ML estimates for known or invented materials

With ML-HSE06 + spin-orbit coupling, we obtain for Ga0.875In0.125As/Al0.3125In0.6875As, (001) orientation, at the in-plane lattice constant of GaAs0.75Sb0.25 a predicted bandgap of In0.125Ga0.875As of 0.92 eV.
With ML-HSE06 + spin-orbit coupling, we obtain for GaAs/Cd0.125Mg0.875S0.5Se0.5 on InP(001) a predicted bandgap of GaAs of 0.71 eV.
With ML-HSE06 + spin-orbit coupling, we obtain for In0.5625Ga0.4375As/Zn0.5625Mg0.4375Se on Zn0.75Cd0.25Se(001) a predicted bandgap of In0.5625Ga0.4375As of 0.66 eV.
Calculations on AlP0.375As0.625/AlP0.9375As0.0625, (110) orientation, at the in-plane lattice constant of Ge with ML-HSE06 + spin-orbit coupling yield a predicted bandgap of AlAs0.625P0.375 of 1.98 eV.
Calculations on Al0.0625Ga0.9375As0.4375Sb0.5625/Zn0.8125Cd0.1875Se on GaP0.75Sb0.25(001) with ML-HSE06 + spin-orbit coupling yield a predicted bandgap of Al0.0625Ga0.9375As0.4375Sb0.5625 of 0.81 eV.
With ML-HSE06 + spin-orbit coupling, we obtain for Ga0.4375In0.5625As/Al0.5625In0.4375As, (001) orientation, at the in-plane lattice constant of In0.25Ga0.75As a predicted bandgap of In0.5625Ga0.4375As of 0.66 eV.
Calculations on In0.4375Al0.3125Ga0.25P/GaAs, (001) orientation, at the in-plane lattice constant of In0.125Ga0.875As with ML-HSE06 + spin-orbit coupling yield a predicted bandgap of In0.4375Al0.3125Ga0.25P of 2.06 eV.
With ML-HSE06 + spin-orbit coupling, we obtain for In0.25Ga0.75As0.6875P0.3125/AlAs on GaAs(001) a predicted bandgap of In0.25Ga0.75As0.6875P0.3125 of 1.31 eV.
Calculations on Ga0.6875In0.3125As/GaP0.5As0.5, (001) orientation, at the in-plane lattice constant of GaAs with ML-HSE06 + spin-orbit coupling yield a predicted bandgap of In0.3125Ga0.6875As of 0.87 eV.
With ML-HSE06 + spin-orbit coupling, we obtain for In0.25Ga0.75As0.75Sb0.25/Al0.625Ga0.375As0.75Sb0.25, (110) orientation, at the in-plane lattice constant of InP a predicted bandgap of In0.25Ga0.75As0.75Sb0.25 of 0.520 eV.
With ML-HSE06 + spin-orbit coupling, we obtain for In0.0625Al0.8125Ga0.125P/Al0.125Ga0.875As0.9375Sb0.0625, (001) orientation, at the in-plane lattice constant of GaAs a predicted bandgap of In0.0625Al0.8125Ga0.125P of 1.89 eV.
With ML-HSE06 + spin-orbit coupling, we obtain for CdS0.9375Te0.0625/InP on GaP0.5Sb0.5(001) a predicted bandgap of CdS0.9375Te0.0625 of 1.75 eV.
Calculations on In0.75Al0.25As0.75Sb0.25/GaSb on In0.8125Ga0.1875As(110) with ML-HSE06 + spin-orbit coupling yield a predicted bandgap of In0.75Al0.25As0.75Sb0.25 of 0.60 eV.
Calculations on CdSe0.5S0.5/In0.25Al0.75As0.1875Sb0.8125, (001) orientation, at the in-plane lattice constant of InAs with ML-HSE06 + spin-orbit coupling yield a predicted bandgap of CdS0.5Se0.5 of 1.58 eV.
With ML-HSE06 + spin-orbit coupling, we obtain for AlP0.6875As0.3125/In0.4375Al0.375Ga0.1875P, (001) orientation, at the in-plane lattice constant of GaAs0.875P0.125 a predicted bandgap of AlAs0.3125P0.6875 of 1.92 eV.
With ML-HSE06 + spin-orbit coupling, we obtain for Ga0.875Al0.125As/Zn0.8125Mg0.1875S0.5Se0.5, (001) orientation, at the in-plane lattice constant of GaAs a predicted bandgap of Al0.125Ga0.875As of 1.46 eV.
Calculations on ZnTe0.3125Se0.6875/AlP0.0625As0.9375, (001) orientation, at the in-plane lattice constant of GaP with ML-HSE06 + spin-orbit coupling yield a predicted bandgap of ZnSe0.6875Te0.3125 of 1.69 eV.
With ML-HSE06 + spin-orbit coupling, we obtain for Zn0.875Cd0.125S0.3125Se0.6875/Al0.5In0.5P, (110) orientation, at the in-plane lattice constant of GaAs a predicted bandgap of Zn0.875Cd0.125S0.3125Se0.6875 of 2.33 eV.
Calculations on In0.625Ga0.375As0.5P0.5/Al0.25In0.75P, (001) orientation, at the in-plane lattice constant of GaAs with ML-HSE06 + spin-orbit coupling yield a predicted bandgap of In0.625Ga0.375As0.5P0.5 of 1.14 eV.
Calculations on In0.6875Al0.125Ga0.1875As/In0.25Al0.625Ga0.125As0.375Sb0.625, (001) orientation, at the in-plane lattice constant of GaAs0.25Sb0.75 with ML-HSE06 + spin-orbit coupling yield a predicted bandgap of In0.6875Al0.125Ga0.1875As of 0.60 eV.
With ML-HSE06 + spin-orbit coupling, we obtain for In0.5Al0.1875Ga0.3125As/Ga0.4375Al0.5625Sb, (001) orientation, at the in-plane lattice constant of Al0.8125Ga0.1875Sb a predicted bandgap of In0.5Al0.1875Ga0.3125As of 0.347 eV.
With ML-HSE06 + spin-orbit coupling, we obtain for Hg0.25Cd0.6875Mg0.0625Te/Hg0.5Cd0.5Te on InSb(110) a predicted bandgap of Hg0.25Cd0.6875Mg0.0625Te of 0.83 eV.
With ML-HSE06 + spin-orbit coupling, we obtain for GaSb0.9375As0.0625/InP, (110) orientation, at the in-plane lattice constant of InAs a predicted bandgap of GaAs0.0625Sb0.9375 of 0.535 eV.
With ML-HSE06 + spin-orbit coupling, we obtain for In0.125Al0.875As/GaAs0.75Sb0.25 on In0.4375Ga0.5625P(001) a predicted bandgap of In0.125Al0.875As of 1.85 eV.